Approximate values: calculated results with some random noise added.

Here the migration energy barrier along the [0 0 1] direction for diffusion of interstitial Pd in titania (P4_2/mnm, no. 136, rutile, q=+2) is given by approximate r2SCAN as about 0.5 eV.
For vacancy-assisted diffusion of substitutional Cd on Zn sites in zinc(II) oxide (P6_3mc, no. 186, wurtzite, q=-2), the migration barrier in all three dimensions at the approximate r2SCAN level of theory is 0.85 eV.
Next is diffusion of interstitial Ni in dicopper oxide (Pn-3m, no. 224, cuprite, q=+1, unpaired electrons: 1), where approximate HSE06 puts the migration barrier in all three dimensions at about 0.17 eV.
Modelling Ga migration by the interstitial mechanism in HfZrO4 (Pc, ordered ferroelectric, charge +1) with approximate r2SCAN, one finds that the migration energy barrier along the [1 0 0] direction is 1.63 eV.
The migration barrier in all three dimensions for diffusion of interstitial C in gallium(III) antimonide (F-43m, no. 216, zinc-blende, q=0), according to approximate r2SCAN, is about 0.7 eV.
Our approximate r2SCAN estimate of the migration barrier in all three dimensions for F migration by the interstitial mechanism in CdTe (F-43m, zinc-blende, charge -1) is about 0.77 eV.
In approximate HSE06, the migration energy barrier along the [0 1 0] direction associated with vacancy-assisted diffusion of substitutional C on O sites in hafnium orthosilicate (I4_1/amd, no. 141, zircon-type, q=-2) (remark: At the highest saddle the closed shell isn't the lowest electronic state) is 3.62 eV.
Within the approximate r2SCAN approximation, the migration energy for two-dimensional diffusion in the (0 0 1) plane for diffusion of interstitial Pd in tungsten(IV) selenide (P6_3/mmc, no. 194, bulk 2H, q=0) takes the value about 0.27 eV.
The migration energy barrier along the [1 0 0] direction obtained with approximate r2SCAN for diffusion of interstitial S in hafnium zirconate (Pc, no. 7, ordered ferroelectric, q=+2) is about 1.6 eV.
Within the approximate r2SCAN approximation, the migration barrier in all three dimensions for diffusion of interstitial H in calcium difluoride (Fm-3m, no. 225, fluorite-type, q=+1) takes the value 0.38 eV.
The entry for diffusion of interstitial Zn in gallium(III) arsenide (F-43m, no. 216, zinc-blende, q=+2) records the approximate HSE06 migration barrier in all three dimensions as 0.46 eV.
Here the migration energy for two-dimensional diffusion in the (0 0 1) plane for diffusion of interstitial Sn in yttrium oxide fluoride (R-3m, no. 166, rhombohedral, q=+4) (remark: The r2SCAN search in the smaller supercell gave a path whose top lies 0.7 eV above this path's highest saddle in that same cell; In r2SCAN a form with the displaced host atom further from the guest, or the host further rearranged, lies up to 0.1 eV below the lowest compact form; In r2SCAN the search met a form with two or more host atoms on other elements' sites, 3.7 eV under the path's top; The r2SCAN search in 96 sites also met a path whose top is at only about 2.3 eV; The lowest form's or the saddle's largest moves, in the smaller cell and then in HSE06, add up to over 0.8 Å, so HSE06's value is less sure) is given by approximate HSE06 as 2.7 eV.
We consider Ca migration by the vacancy mechanism in ZnTe (F-43m, zinc-blende, on Zn's site, paired with a vacancy of Zn, charge -2), for which the approximate r2SCAN migration barrier in all three dimensions is 1.7 eV.
Q: What is the approximate HSE06 migration energy barrier along the [0 0 1] direction for diffusion of interstitial Ca in trisilicon tetranitride (P6_3/m, no. 176, β-phase, q=+2)? A: about 0.36 eV.
With exchange and correlation described by approximate r2SCAN, the migration energy for two-dimensional diffusion in the (0 0 1) plane for diffusion of interstitial Cu in aluminium oxide (R-3c, no. 167, corundum, q=+1) is about 1.67 eV.
Result for diffusion of interstitial Co in boron nitride (P6_3/mmc, no. 194, hexagonal, q=0, unpaired electrons: 1), approximate r2SCAN level, migration energy for two-dimensional diffusion in the (0 0 1) plane: 0.2 eV.
Applied to diffusion of interstitial vanadium in SiGe (F-43m, no. 216, ordered zinc-blende, q=0, unpaired electrons: 1) (remark: If the spin changes on the way, to 5 unpaired electrons, the barrier in r2SCAN could be as low as 0.89 eV; If the spin changes on the way, to 5 unpaired electrons, the barrier in HSE06 could be as low as 0.68 eV; If the spin changes on the way, to 3 unpaired electrons, the barrier in r2SCAN could be as low as 1.07 eV; If the spin changes on the way, to 3 unpaired electrons, the barrier in HSE06 could be as low as 0.86 eV), approximate r2SCAN gives the migration barrier in all three dimensions as 1.3 eV.
Within approximate HSE06, the migration barrier in all three dimensions for vacancy-assisted diffusion of substitutional Sc on Zn sites in zinc(II) sulfide (F-43m, no. 216, zinc-blende, q=-1) comes to about 1.46 eV.
